Ca9Mg3Ta2Nb4O27 (space group P-1), for T = 300 K; ML-r2SCAN; median heat-carrier speed: 3.72 km s⁻¹
Sr2NiTeO6 (space group P21/c), at 300 K; ML-r2SCAN+U; median heat-carrier speed: 2.77 km s⁻¹